Crystal  Method  Remark  Estimated Tauc gap [eV]
amorphous Hf23Y14.1O54.8N8.2  ML-r²SCAN with HSE06's shift  a learned potential made the glass; this method failed a lab check  4.1
amorphous SiO<sub>2</sub>-B<sub>2</sub>O<sub>3</sub>-Na<sub>2</sub>O (25.5 mol% B<sub>2</sub>O<sub>3</sub> and 20.4 mol% Na<sub>2</sub>O, balance SiO<sub>2</sub>)  ML-r²SCAN with HSE06's shift  a learned potential made the glass; this method failed a lab check  6.6
amorphous Se<sub>62</sub>Al<sub>22</sub>Te<sub>16</sub>  ML-r²SCAN with HSE06's shift  a learned potential made the glass; this method failed a lab check  1.1
amorphous Al<sub>2</sub>O<sub>3</sub>-SiO<sub>2</sub>-Y<sub>2</sub>O<sub>3</sub> (38.7 mol% SiO<sub>2</sub> and 11.3 mol% Y<sub>2</sub>O<sub>3</sub>, balance Al<sub>2</sub>O<sub>3</sub>)  ML-r²SCAN with HSE06's shift  a learned potential made the glass; this method failed a lab check  6.1
amorphous Al61P30Si9 oxide  ML-r²SCAN with HSE06's shift  a learned potential made the glass; this method failed a lab check  6.6
amorphous Si94Zr6 oxynitride with 40% N  ML-r²SCAN with HSE06's shift  a learned potential made the glass; this method failed a lab check  4.2
amorphous SiO<sub>2</sub>-Y<sub>2</sub>O<sub>3</sub>-La<sub>2</sub>O<sub>3</sub>-ZrO<sub>2</sub> (15.8 mol% Y<sub>2</sub>O<sub>3</sub>, 15.8 mol% La<sub>2</sub>O<sub>3</sub> and 7.9 mol% ZrO<sub>2</sub>, balance SiO<sub>2</sub>)  ML-r²SCAN with HSE06's shift  a learned potential made the glass; this method failed a lab check  6.0
amorphous Fe57Ti25Nb18 oxide  ML-r²SCAN with HSE06's shift  a learned potential made the glass; this method failed a lab check  4.0
amorphous Si49Al47Y4 oxynitride with 55% N  ML-r²SCAN with HSE06's shift  a learned potential made the glass; this method failed a lab check  4.8
amorphous Ta<sub>2</sub>O<sub>5</sub>-doped Bi<sub>2</sub>O<sub>3</sub> (9 mol% Ta<sub>2</sub>O<sub>5</sub>)  ML-r²SCAN with HSE06's shift  a learned potential made the glass; this method failed a lab check  3.1
amorphous Ga30Ge7Te63  ML-r²SCAN with HSE06's shift  a learned potential made the glass; this method failed a lab check  0.8
amorphous Se<sub>57</sub>S<sub>22</sub>Sn<sub>21</sub>  ML-r²SCAN with HSE06's shift  a learned potential made the glass; this method failed a lab check  1.4
amorphous La39Ti32Ba20Zr9 oxide  ML-r²SCAN with HSE06's shift  a learned potential made the glass; this method failed a lab check  4.7
amorphous Al<sub>0.72</sub>Si<sub>0.28</sub>O<sub>0.62</sub>N<sub>0.68</sub>  ML-r²SCAN with HSE06's shift  a learned potential made the glass; this method failed a lab check  4.6
amorphous Si43Zr32Al25 oxide  ML-r²SCAN with HSE06's shift  a learned potential made the glass; this method failed a lab check  5.7
amorphous TiO<sub>2</sub>-HfO<sub>2</sub>-ZrO<sub>2</sub> (36 mol% HfO<sub>2</sub> and 8 mol% ZrO<sub>2</sub>, balance TiO<sub>2</sub>)  ML-r²SCAN with HSE06's shift  a learned potential made the glass; this method failed a lab check  4.2
amorphous Zn61W20Si19 oxide  ML-r²SCAN with HSE06's shift  a learned potential made the glass; this method failed a lab check  4.1
amorphous GeO<sub>2</sub>-PbO-La<sub>2</sub>O<sub>3</sub>-TiO<sub>2</sub> (15.7 mol% PbO, 5.2 mol% TiO<sub>2</sub> and 4.7 mol% La<sub>2</sub>O<sub>3</sub>, balance GeO<sub>2</sub>)  ML-r²SCAN with HSE06's shift  a learned potential made the glass; this method failed a lab check  4.4
amorphous Al11Te50Se39  ML-r²SCAN with HSE06's shift  a learned potential made the glass; this method failed a lab check  0.7
amorphous Si<sub>0.64</sub>La<sub>0.3</sub>Sr<sub>0.06</sub>O<sub>0.84</sub>N<sub>0.63</sub>  ML-r²SCAN with HSE06's shift  a learned potential made the glass; this method failed a lab check  4.4
amorphous HfO<sub>2</sub>-La<sub>2</sub>O<sub>3</sub>-Nb<sub>2</sub>O<sub>5</sub> (26.8 mol% La<sub>2</sub>O<sub>3</sub> and 14.1 mol% Nb<sub>2</sub>O<sub>5</sub>, balance HfO<sub>2</sub>)  ML-r²SCAN with HSE06's shift  a learned potential made the glass; this method failed a lab check  4.7
amorphous Mg48Hf39Zr13 oxide  ML-r²SCAN with HSE06's shift  a learned potential made the glass; this method failed a lab check  5.5
amorphous Bi<sub>2</sub>O<sub>3</sub>-doped WO<sub>3</sub> (11.7 mol% Bi<sub>2</sub>O<sub>3</sub>)  ML-r²SCAN with HSE06's shift  a learned potential made the glass; this method failed a lab check  3.9
amorphous ZrO<sub>2</sub>-WO<sub>3</sub>-SnO<sub>2</sub>-Ga<sub>2</sub>O<sub>3</sub> (16.5 mol% WO<sub>3</sub>, 10.3 mol% SnO<sub>2</sub> and 3.1 mol% Ga<sub>2</sub>O<sub>3</sub>, balance ZrO<sub>2</sub>)  ML-r²SCAN with HSE06's shift  a learned potential made the glass; this method failed a lab check  4.2